Estimates for ideal, clean interfaces

Compound, Method, Remark, Result
P-3m1 Tm2O2S(0001) on F-43m SiC(100), ML-predicted r²SCAN+rVV10, -, interface separation energy 2.3 J m⁻²
Cr5B3(101) on a HoHg(100) substrate, ML-predicted r²SCAN+rVV10, -, interface separation energy 3.9 J m⁻²
P213 CoSi(100) on R-3m CuCrO2(1-102), ML-predicted r²SCAN+rVV10, this method failed a lab check: work of separation, interface separation energy 1.9 J m⁻²
P4/mmm NbIr(100) on P3221 SiO2(01-11), ML-predicted r²SCAN+rVV10, this method failed a lab check: work of separation, interface separation energy 2.7 J m⁻²
Al(111) in contact with C-terminated Ti3AlC(001) (antiperovskite type), ML-predicted r²SCAN+rVV10, "this method has passed no lab check, and failed one on pairs that react", work of interfacial separation per unit area 2.7 J m⁻²
Nb5Se4(100) on a NaCl(110) substrate, ML-predicted r²SCAN+rVV10, this method failed a lab check: work of separation, interface separation energy 0.2 J m⁻²
TaN(10-10) (P-6m2) on a MnGa(001) substrate, ML-predicted r²SCAN+rVV10, -, interface separation energy 3 J m⁻²
Pnma HfSi(001) on Fm-3m NiSi2(111), ML-predicted r²SCAN+rVV10, -, interface separation energy 2.9 J m⁻²
Ru(10-10) on a BiAlO3(11-20) substrate, ML-predicted r²SCAN+rVV10, this method failed a lab check: work of separation, interface separation energy 2.3 J m⁻²
Fm-3m TiN(100) on Pm-3m LuMg(100), ML-predicted r²SCAN+rVV10, -, interface separation energy 1.9 J m⁻²
PtIn2(111) on a Sb2Se3(100) substrate, ML-predicted r²SCAN+rVV10, this method failed a lab check: work of separation, interface separation energy 0.5 J m⁻²
TaAs(103) on a Nb3Te(110) substrate, ML-predicted r²SCAN+rVV10, -, interface separation energy 3.5 J m⁻²
CuTe(001) on a RuSb2(010) substrate, ML-predicted r²SCAN+rVV10, this method failed a lab check: work of separation, interface separation energy 0.4 J m⁻²
Ti5Te4(110) on a Sr3GeO(010) substrate, ML-predicted r²SCAN+rVV10, this method failed a lab check: work of separation, interface separation energy 1.1 J m⁻²
NdPt2(110) on a Rb2Se(110) substrate, ML-predicted r²SCAN+rVV10, this method failed a lab check: work of separation, interface separation energy 1.1 J m⁻²
P63/mcm Y5Ge3(10-10) on F-43m LuNiSb(110), ML-predicted r²SCAN+rVV10, this method failed a lab check: work of separation, interface separation energy 2.2 J m⁻²